Output of a DFT surrogate for real and hypothetical materials

Within ML-r²SCAN with HSE06 band edges, a MgAg/3C-SiC(100) stack (remark: this method failed a lab check) is found to have a barrier height ΦBn of 0.48 eV.
an IrSn2/β-Ga2O3(-201) stack was studied in ML-r²SCAN with HSE06 band edges (remark: this method failed a lab check), where its barrier height ΦBn equals 0.65 eV.
a ScRh3/GaAs(100) stack was studied in ML-r²SCAN with HSE06 band edges (remark: this method failed a lab check), where its barrier height ΦBn equals 0.48 eV.
Within ML-r²SCAN with HSE06 band edges, a Hf/GaN(0001) stack (remark: this method failed a lab check) is found to have a barrier height ΦBn of 1.18 eV.
Within ML-r²SCAN with HSE06 band edges, Ti2Pd3 on ZnO(10-10) (remark: this method failed a lab check) is found to have a barrier height ΦBn of -0.23 eV.
Within ML-r²SCAN with HSE06 band edges, an ErZn12/InGaP2(110) stack (remark: this method failed a lab check; 4f levels left out) is found to have a barrier height ΦBn of 0.74 eV.
Mo on diamond(111) was studied in ML-r²SCAN with HSE06 band edges (remark: this method failed a lab check), where its barrier height ΦBn equals 4.26 eV.
Within ML-r²SCAN with HSE06 band edges, a RuB2/InGaAs2(110) stack (remark: this method failed a lab check) is found to have a barrier height ΦBn of -0.21 eV.
Within ML-r²SCAN with HSE06 band edges, a Pd/CdSe(000-1) stack (remark: this method failed a lab check) is found to have a barrier height ΦBn of 0.14 eV.
a TiPdGe/AlGaN2(10-10) stack was studied in ML-r²SCAN with HSE06 band edges (remark: this method failed a lab check), where its barrier height ΦBn equals 1.53 eV.
a ZrGe2/c-BN(001) stack was studied in ML-r²SCAN with HSE06 band edges (remark: this method failed a lab check), where its barrier height ΦBn equals 3.32 eV.
a CrB/β-Ga2O3(100) stack was studied in ML-r²SCAN with HSE06 band edges (remark: this method failed a lab check), where its barrier height ΦBn equals 0.15 eV.
ScNiSi on diamond(111) was studied in ML-r²SCAN with HSE06 band edges (remark: this method failed a lab check), where its barrier height ΦBn equals 4.12 eV.
Within ML-r²SCAN with HSE06 band edges, an AuZn/O-terminated diamond(100) stack (remark: this method failed a lab check) is found to have a barrier height ΦBn of 3.36 eV.
Within ML-r²SCAN with HSE06 band edges, a CuAl2/CdSe(0001) stack (remark: this method failed a lab check) is found to have a barrier height ΦBn of -0.39 eV.
Within ML-r²SCAN with HSE06 band edges, a Hf5Ga3/AlGaN2(10-10) stack (remark: this method failed a lab check) is found to have a barrier height ΦBn of 1.43 eV.